NiV₄O₁₁ (C2/m, monoclinic), (111) face by ML-r²SCAN → valence band maximum below the vacuum level 8.1 eV
B₇O₃N₅ (R3m, rhombohedral), (112̄0) face by ML-r²SCAN → valence band maximum below the vacuum level 6.5 eV
NaTa₃O₈ (Pmmn, orthorhombic), (001) face by ML-r²SCAN → valence band maximum below the vacuum level 7.6 eV
MgZnScAlS₅ (P3m1, trigonal), (0001) face by ML-r2SCAN+rVV10 → valence band maximum below the vacuum level 5.8 eV
ZrTaCo2SbTe (P-4m2), (112) surface by ML-r²SCAN → valence band maximum below the vacuum level 4.1 eV
Zn₁₁Fe₄As₄O₂₇ (Cc, monoclinic), (010) face by ML-r2SCAN+U → valence band maximum below the vacuum level 6.3 eV
NaB₂SbSe₂ (P2₁, monoclinic), (101) face by ML-r2SCAN+rVV10 → valence band maximum below the vacuum level 4.7 eV
RbReO₂F₄ (P4̄2₁m, tetragonal), (100) face by ML-r2SCAN+rVV10 → valence band maximum below the vacuum level 8.3 eV
Zn₇Ca₄W₂Re₂O₂₄ (I4₁/a, tetragonal), (001) face by ML-r²SCAN → valence band maximum below the vacuum level 6.2 eV
NaZn₂AlS₄ (Fdd2, orthorhombic), (131) face by ML-r²SCAN → valence band maximum below the vacuum level 5.9 eV
SrNi2O4 (P21/m), (10-1) surface by ML-r²SCAN → valence band maximum below the vacuum level 4.1 eV
Sr3Sb3As (Cc), (13-3) surface by ML-r2SCAN+rVV10 → valence band maximum below the vacuum level 3.7 eV
In₃AsS₂ (Pmma, orthorhombic), (012) face by ML-r2SCAN+rVV10 → valence band maximum below the vacuum level 5.2 eV
In₃Fe₉P₄O₂₈ (P2₁/m, monoclinic), (001) face by ML-r²SCAN → valence band maximum below the vacuum level 6.7 eV
C₉H₇BrN₂O₄ (P2₁, monoclinic), (102̄) face by ML-r2SCAN+rVV10 → valence band maximum below the vacuum level 6.0 eV
Er₂TlInP₄Se₁₂ (P2₁, monoclinic), (001) face by ML-r²SCAN (remark: 4f levels left out) → valence band maximum below the vacuum level 5.7 eV